Estimated by a model fitted to DFT

Cu on Hf's site next to interstitial vanadium (V, which isn't a vacancy) in monoclinic HfO2 (space group P21/c) was studied in ML-predicted hybrid DFT (HSE06) (remark: shallow levels aren't counted), where its (0/-1) level relative to the valence band maximum equals 3.37 eV.